tetragonal Cu1 Mg1 Mn1 Pd1 (I4/mmm, No. 139) | ML-DFT-r2SCAN | B0: 107 GPa
Eu3Si2Hg3GeSe12 (Ama2) | ML-DFT-HSE06 | estimated band gap: 1.3 eV
triclinic Au7 Ba40 Pd1 Zn32(001) surface (P-1, No. 2) | ML-DFT-r2SCAN | work function φ: 2.3 eV
orthorhombic Au2 Cu1(010) surface (Pnnm, No. 58) | ML-DFT-r2SCAN | work function φ: 5.0 eV
P63/mmc Pt2B(0001) on I-42d SiO2(101) | ML-r²SCAN+rVV10 with HSE06 band edges (remark: this method failed a lab check) | n-type SBH: 3.8 eV
Pb3Ir on amorphous Al2O3 | ML-DFT-r2SCAN (remark: a learned potential made the glass; this method failed a lab check) | effective gate work function φm,eff: 4.1 eV
cubic Au4 H12 La3 (Im-3m, No. 229) | ML-DFT-r2SCAN | E_f: -0.4 eV per atom
Cr(110)/NaTaO3(120) (orthorhombic perovskite type) interface | ML-r²SCAN+rVV10 with HSE06 band edges | n-type SBH: 0.0 eV